Machine-learning estimates, not calculations

estimated r²SCAN+rVV10 run on P-3m1 Ti2O(10-10) on P3121 GeO2(10-10) (remark: this method failed a lab check: work of separation) finished: work per unit area to separate the interface into two free surfaces = 4.9 J m-2
estimated r²SCAN+rVV10 run on film of tetragonal MoO₂ (100) on cubic GaP (110) (remark: this method failed a lab check: work of separation) finished: work per unit area to separate the interface into two free surfaces = 0.74 J m-2
estimated r²SCAN+rVV10 run on film of monoclinic CuAl (001) on cubic YPt₃ (111) finished: work per unit area to separate the interface into two free surfaces = 3.4 J m-2
estimated r²SCAN+rVV10 run on I-42d CuInTe2(001) on F-43m TbNiSb(100) finished: work per unit area to separate the interface into two free surfaces = 1.58 J m-2